Machine-learning estimates, not calculations

Formula, Theory, Remark, Interfacial work of separation [J/m2]
Fe(110) on Sr-ended SrMoO3(001) (cubic perovskite structure), surrogate r2SCAN+rVV10, "this method has passed no lab check, and failed one on pairs that react", 1.39
Ta2Si(112) on top of InTe(111), surrogate r2SCAN+rVV10, -, 2.26
TiAl(110) on top of Ag(100), surrogate r2SCAN+rVV10, -, 2.93
P4/mmm TiAl(101) on Im-3m Cr(100), surrogate r2SCAN+rVV10, -, 3.08
CuAu(001) on top of HfIr3(111), surrogate r2SCAN+rVV10, -, 4.15
LiPd(0001) on top of MnIr(110), surrogate r2SCAN+rVV10, -, 3.72
P63/mmc Ta3AlC2(0001) on I41/a CaZnF4(001), surrogate r2SCAN+rVV10, this method failed a lab check: work of separation, 1.48
TiC(100) on top of ScS(100), surrogate r2SCAN+rVV10, -, 1.31
Au(111) on top of tetragonal GeO2(101), surrogate r2SCAN+rVV10, this method failed a lab check: work of separation, 0.74
MoC(10-10) on top of BiSe2(100), surrogate r2SCAN+rVV10, this method failed a lab check: work of separation, 1.74
NiS(11-20) on top of ScGe(001), surrogate r2SCAN+rVV10, -, 2.06
ScB2(11-20) on top of Pd7Se4(010), surrogate r2SCAN+rVV10, -, 3.94
Ta2C(0001) on top of Li2O(111), surrogate r2SCAN+rVV10, this method failed a lab check: work of separation, 1.99
ScB2(11-20) on top of cubic ZnS(100), surrogate r2SCAN+rVV10, this method failed a lab check: work of separation, 1.94
Co2FeAl(111) on top of FePt(001), surrogate r2SCAN+rVV10, -, 4.96
ThGe(100) on top of CdGeAs2(101), surrogate r2SCAN+rVV10, this method failed a lab check: work of separation, 1.13